# ML estimates for known or invented materials (not first-principles results)

At the ML-r2SCAN and r2SCAN+rVV10 level, Mg4Cd2GeSe7 in P-1 shows an optical permittivity ε_opt of 6.79. According to ML-HSEsol, BeAu2HfSe4 in C2/c has an optical permittivity ε_opt of 7.57. According to ML-r2SCANh, BaZnSnSe4 in I222 has an optical permittivity ε_opt of 5.59. At the ML-r2SCAN+U+rVV10 and HSE06 level, Cs3Cr2H9 in P63/mmc shows an optical permittivity ε_opt of 2.92. According to ML-HSE06, on the structure from r2SCAN+U, YFeSc2O6 in Pna21 has an optical permittivity ε_opt of 4.28. At the ML-r2SCAN and HSE06 level, Mg2CdTe3 in Cc shows an optical permittivity ε_opt of 5.56. According to ML-r2SCAN and HSE06, Cs2LiBiF6 in Amm2 has an optical permittivity ε_opt of 2.37. At the ML-r²SCAN level, MgNi3As2O9 in Imm2 shows a high-frequency dielectric constant ε∞ (r2SCAN) of 3.87. According to ML-HSE, Th3MoN6 in Cmc21 has an optical permittivity ε_opt of 6.88. According to ML-r2SCAN+U and HSE06, NiSr2F6 in C2/c has an optical permittivity ε_opt of 2.23. According to ML-r²SCAN, CaDy2Te4 in C2/m has an optical permittivity ε_opt of 7.24. At the ML-r²SCAN level, Hf7TcO16 in Fm-3m shows an optical permittivity ε_opt of 5.26. At the ML-r²SCAN level, BaAg2O4 in P-4m2 shows an optical permittivity ε_opt of 6.10. At the ML-HSE level, ZrV4O10 in P-1 shows an optical permittivity ε_opt of 5.63. At the ML-r²SCAN level, Na2RuO3 in C2/m shows a high-frequency dielectric constant ε∞ (r2SCAN) of 6.26. At the ML-r²SCAN level, Zn3Sc3N5 in P63/mmc shows a high-frequency dielectric constant ε∞ (r2SCAN) of 8.2.